Estimates for ideal, clean interfaces

hexagonal zirconium (0001)/cubic LaMg2 (100) stack
functional: ML-r²SCAN+rVV10
work of separation: 2.3 J/m2

orthorhombic barium iodide (001)/cubic barium sulfide (100) stack
functional: ML-r²SCAN+rVV10
work of separation: 0.4 J/m2